Estimates, from a fitted model

Table. ML-estimated Debye characteristic temperature [K].
KRbZrSe3 is 169
LaNi3Tl is 232
TaCo is 334
YbHg2Te2 is 138
Ti3InCN is 558
ScPTe is 312
Ba3Sb2 is 158
TiNbHfP3 is 470
MgSb12Ru4 (Im-3) is 272
Au5Sn4 is 154
CoOPd is 322
Pb1.9Bi0.1Pd is 156
Mn2Gd4As5 is 262
LaGa2Pt0.2Rh1.8 is 219
Fe9.43Cl3.57 is 285
AlNi2Mo is 325
Re0.26Mo0.74 is 410
CeZrSi2Mo2 is 344
Fe0.81Ni0.19 is 416
Te2Pt0.94N0.06 is 201
Co3Ge13 (R3c) is 360
YbAgNi4 (F-43m) is 313
P2Te3 is 176
Nb3Rh0.92Pt0.08 is 383
Zn3SeO6 is 367
SrGdP is 244
Yb2TaPt is 171
Ba2Ti2Al2SF2 is 303
Au0.85Cu0.15 is 179
InAg2 is 200
TiSi0.01HoGe0.99 is 312
Ca3Rh7.2Te0.8B6 is 420